compound	symmetry	case	theory	remark	result
amorphous Si55Al45 oxynitride with 34% N	-	-	ML-r2SCAN meta-GGA	a learned potential made the glass	ΔE_form -2.29 eV/atom
a-Ge0.25Sb0.25Te0.29Se0.21	-	-	ML-r²SCAN+rVV10	a learned potential made the glass	density ρ 5.45 g cm⁻³
K2NiF4-type Sr2TiO4(001) with an Os(0001) overlayer	-	-	ML-r²SCAN+rVV10 with HSE06 band edges	-	ΦBn 1.01 eV
Sr2HfSnO6	#14	-	ML-r2SCAN meta-GGA	-	hole mass 3.5 m₀
Bi2Ti3O9	P63/m	Bi and Ti on each other's sites, charge: 0	ML-r2SCAN meta-GGA	-	close anti-site pair energy 2.06 eV
γ-LiAlO2-type LiAlO2(100) with a Ga(010) overlayer	-	-	ML-r²SCAN+rVV10	this method failed a lab check	separation work 0.32 J/m2
Cmcm CaAg(111)/R-3m GeSb2Te4(0001) stack	-	-	ML-r²SCAN+rVV10 with HSE06 band edges	this method failed a lab check	ΦBn -0.14 eV
Na3Ni2PaO6	#12	-	ML-r²SCAN+U	-	electron effective mass 19.2 m₀
YTaSn	P63mc	(10-12) surface	ML-r2SCAN meta-GGA	-	r2SCAN-calculated hydrogen adsorption energy ΔE_H -1.35 eV
Sr6La4Zn5P15Pd35	#119	(3 1 0) surface plane	ML-r2SCAN meta-GGA	-	vacuum work function 3.92 eV
K2NaMoF6	#225	-	ML-r²SCAN+U	-	electron effective mass 0.58 m₀
elemental bismuth	#227	manganese dissolved at low concentration	ML-r2SCAN meta-GGA	-	solution energy E_sol (elemental solute reference) 0.79 eV
bilayer of NaNbCl6	-	-	ML-r²SCAN+rVV10	this method failed a lab check	work of adhesion (Wad) 0.219 J/m2
ScZr2O4N	Cmcm	-	ML-r²SCAN, quasi-harmonic to first order	-	αV/3 at room temperature (r2SCAN) 4.7 ppm/°C
amorphous B32Si30La24Al14 oxide	-	-	ML-r2SCAN meta-GGA	a learned potential made the glass	static dielectric constant 9.0
Cs2SrTiGe3O10	P-6c2	-	ML-HSE06 hybrid DFT	-	clamped-ion dielectric permittivity ε(∞) 3.12